These calculated values have been blurred a little, so none is exact.

Approximate DFT (r2SCAN) unrelaxed work of adhesion for the amorphous HfSiO4/crystalline HfN interface, interfacial oxygen 7 nm⁻² (remark: a learned potential made the glass): about 3.2 J m-2.
Approximate hybrid DFT (HSE06) predicts the E_b for neutral defects (positive = bound) for the Sb–O complex (Sb_Si–O_i) in zinc blende SiGe (alloy in an ordered configuration) to be -0.6 eV.
Density functional theory with approximate hybrid DFT (HSE06) puts the migration energy barrier along the [0 0 1] direction for diffusion of interstitial Au in tetragonal germania (P42/mnm, no. 136, rutile, charge state +3) at about 0.83 eV.
When In0.5625Ga0.4375As/AlAs0.5Sb0.5 on InP(001) is treated with approximate HSE06+SOC, the CBM of AlAs0.5Sb0.5 relative to In0.5625Ga0.4375As is about 0.78 eV.
For the (0 0 1) in-plane migration barrier for diffusion of interstitial Mn in rhombohedral yttrium oxyfluoride (R-3m, no. 166, rhombohedral, charge state +3, unpaired electrons: 4) (remark: r2SCAN's barrier changed by +0.32 eV from the smaller supercell to the larger, so it may not be converged in the cell's size; In r2SCAN a form with the displaced host atom further from the guest, or the host further rearranged, lies up to 0.4 eV below the lowest compact form; In r2SCAN the search met a form with two or more host atoms on other elements' sites, 2.9 eV under the path's top; The r2SCAN search in 96 sites also met a path whose top is at only about 2.0 eV; The lowest form's or the saddle's largest moves, in the smaller cell and then in HSE06, add up to over 0.8 Å, so HSE06's value is less sure), the approximate DFT (r2SCAN) value is 2.5 eV.
The table lists the approximate DFT (r2SCAN) E_b for (N_O–V_O)••••••• from N_O••••• + V_O•• (positive = bound) for the N–vacancy complex (N_O–V_O) in o-hafnia (Pca21, no. 29) (remark: the host may rearrange around N_O–v_O(+7); N_O–v_O(+7) may not be converged; the host may rearrange around N_O(+5); N_O(+5) may not be converged; a level of N_O–v_O may be missing) as about -1.1 eV.
